Surrogate-model predictions for possibly hypothetical materials (not first-principles results).

[ML-r²SCAN+rVV10] Y (101̄0)/1L WSSe (Se side down) contact: unrelaxed work of separation = 1.39 J/m²
[ML-r²SCAN+rVV10] Ti (101̄0)/1L PtSe₂ contact: unrelaxed work of separation = 5.46 J/m²
[ML-r²SCAN+rVV10] NiAl (110)/1L arsenene contact: unrelaxed work of separation = 1.11 J/m²
[ML-r²SCAN+rVV10] monolayer SnS2 on NbSe2: unrelaxed work of separation = 0.24 J/m²
[ML-r²SCAN+rVV10] monolayer BiOBr on Cu(111): unrelaxed work of separation = 0.43 J/m²
[ML-r²SCAN+rVV10] Y (101̄0)/1L SnS contact: unrelaxed work of separation = 4.47 J/m²
[ML-r²SCAN+rVV10] MoSi₂ (110)/1L MoSi₂N₄ contact: unrelaxed work of separation = 0.38 J/m²
[ML-r²SCAN+rVV10] graphite/1L SnS₂ contact: unrelaxed work of separation = 0.28 J/m²
[ML-r²SCAN+rVV10] monolayer ZrNCl on Ti(11-20): unrelaxed work of separation = 1.60 J/m²
[ML-r²SCAN+rVV10] Os (0001)/1L InSe contact: unrelaxed work of separation = 2.15 J/m²
[ML-r²SCAN+rVV10] monolayer WS2 on Ni(110): unrelaxed work of separation = 1.48 J/m²
[ML-r²SCAN+rVV10] Mo (111)/1L SnSe₂ contact: unrelaxed work of separation = 6.47 J/m²
[ML-r²SCAN+rVV10] Ru (0001)/1L h-BN contact: unrelaxed work of separation = 0.46 J/m²
[ML-r²SCAN+rVV10] Nb (100)/1L PtTe₂ contact: unrelaxed work of separation = 3.28 J/m²
[ML-r²SCAN+rVV10] VSe₂/1L BiOI contact: unrelaxed work of separation = 0.25 J/m²
[ML-r²SCAN+rVV10] Ag (100)/1L arsenene contact: unrelaxed work of separation = 0.82 J/m²
[ML-r²SCAN+rVV10] Rh (100)/1L PdS₂ contact: unrelaxed work of separation = 2.53 J/m²
[ML-r²SCAN+rVV10] W (100)/1L InSe contact: unrelaxed work of separation = 4.95 J/m²
[ML-r²SCAN+rVV10] monolayer PtSe2 on Rh(110): unrelaxed work of separation = 1.98 J/m²
[ML-r²SCAN+rVV10] monolayer PdSe2 on Cu3Au(111): unrelaxed work of separation = 1.46 J/m²
[ML-r²SCAN+rVV10] Sn (101)/1L PtTe₂ contact: unrelaxed work of separation = 0.53 J/m²
[ML-r²SCAN+rVV10] monolayer WS2 on Zr(0001): unrelaxed work of separation = 2.49 J/m²
[ML-r²SCAN+rVV10] monolayer PtSe2 on Zn(0001): unrelaxed work of separation = 0.57 J/m²
[ML-r²SCAN+rVV10] Ir (111)/1L SnSe₂ contact: unrelaxed work of separation = 2.80 J/m²
[ML-r²SCAN+rVV10] Au (110)/1L TiS₃ contact: unrelaxed work of separation = 0.79 J/m²
[ML-r²SCAN+rVV10] Ta (111)/1L ZrS₃ contact: unrelaxed work of separation = 6.50 J/m²
[ML-r²SCAN+rVV10] WSi₂ (110)/1L BiOI contact: unrelaxed work of separation = 0.60 J/m²
[ML-r²SCAN+rVV10] monolayer ZrSe2 on Pt3Sn(111): unrelaxed work of separation = 0.99 J/m²
[ML-r²SCAN+rVV10] AuAl₂ (111)/1L GaTe contact: unrelaxed work of separation = 0.44 J/m²
[ML-r²SCAN+rVV10] Ta₂Se/1L BiOBr contact: unrelaxed work of separation = 0.27 J/m²
[ML-r²SCAN+rVV10] Pt (100)/1L SnSe₂ contact: unrelaxed work of separation = 3.19 J/m²
[ML-r²SCAN+rVV10] monolayer ZrS2 on Mg(0001): unrelaxed work of separation = 1.10 J/m²